tetragonal Ba7Yb4SiHgTe9 in P4/nmm, No. 129 was studied in ML-r2SCAN, where its elastic tensor component C12 equals 23 GPa.
monoclinic ZnAl2Na2K4Ge2P6 in C2/c, No. 15 was studied in ML-r2SCAN+rVV10, where its elastic tensor component C12 equals 20 GPa.
orthorhombic HgLaRbSe3 in Cmcm, No. 63 was studied in ML-r2SCAN+rVV10 and r2SCAN, where its elastic tensor component C12 equals 17 GPa.
Within ML-r2SCAN, trigonal MgP2O6 in P-31m, No. 162 is found to have an elastic tensor component C12 of 140 GPa.
triclinic Zr7Se12 in P-1, No. 2 was studied in ML-r2SCAN, where its elastic tensor component C12 equals 23 GPa.
monoclinic TaHf5N6 in C2/m, No. 12 was studied in ML-r2SCAN, where its elastic tensor component C12 equals 166 GPa.
Within ML-r2SCAN+rVV10, orthorhombic P2HfS3 in Cmc2_1, No. 36 is found to have an elastic tensor component C12 of 17 GPa.
cubic IrNi2Sb in Fm-3m, No. 225 was studied in ML-r2SCAN, where its elastic tensor component C12 equals 201 GPa.
NbNi5 in F-43m was studied in ML-r2SCAN, where its elastic tensor component C12 equals 162 GPa.
Within ML-r2SCAN, monoclinic AuSc4F2S in P2/m, No. 10 is found to have an elastic tensor component C12 of 62 GPa.
orthorhombic PbBaGe2O6 in Cmcm, No. 63 was studied in ML-r2SCAN, where its elastic tensor component C12 equals 43 GPa.
Within ML-r2SCAN, orthorhombic FeScY2Ge3 in Fmm2, No. 42 is found to have an elastic tensor component C12 of 57 GPa.
Within ML-r2SCAN+rVV10, K3GePTe7 in P-1 is found to have an elastic tensor component C12 of 8 GPa.
Within ML-r2SCAN, rhombohedral Zn6CsB7SBr2O15 in R32, No. 155 is found to have an elastic tensor component C12 of 56 GPa.
triclinic ordered Sn0.5Ge0.5BSe3 in P1, No. 1 was studied in ML-r2SCAN, where its elastic tensor component C12 equals 17 GPa.
Within ML-r2SCAN+rVV10, monoclinic C12H6O2Se2 in P2_1/c, No. 14 is found to have an elastic tensor component C12 of 9 GPa.